Approximate values from a learned model for real and hypothetical materials (not simulated directly)

formula & symmetry & method & compressional wave velocity [km/s] \\
\hline
La$_2$Ir$_4$AlSi$_3$ & P$\bar{4}$m2 & ML-DFT-r2SCAN & 4.79 \\
Te$_2$ScIn$_3$ & P4/mmm & ML-DFT-r2SCAN & 3.36 \\
Sc$_5$Ru$_4$Y & P4/mmm & ML-DFT-r2SCAN & 5.02 \\
ordered Mg$_3$As$_{1.5}$P$_{0.5}$ & P2$_1$/c & ML-r2SCAN+rVV10 & 5.44 \\
BiIrSe & Pmn2$_1$ & ML-r2SCAN+rVV10 & 4.21 \\
Ca4HfB3MoN7 & Pmn21 & ML-DFT-r2SCAN & 6.79 \\
VRuMnPt & Pmmm & ML-DFT-r2SCAN & 5.17 \\
Th$_2$Co$_2$Al & P4/mbm & ML-DFT-r2SCAN & 3.72 \\
ZrSe & Fm$\bar{3}$m & ML-r2SCAN+rVV10 & 4.83 \\
La2TaV5N2 & I-4 & ML-DFT-r2SCAN & 4.98 \\
Sr2MgZn7 & P-4m2 & ML-DFT-r2SCAN & 3.89 \\
C$_{14}$H$_{32}$F$_6$ & P$\bar{1}$ & ML-r2SCAN+rVV10 & 3.85 \\